Ni3U2Y [Cmcm, orthorhombic] by ML-r²SCAN => plasma energy 2.09 eV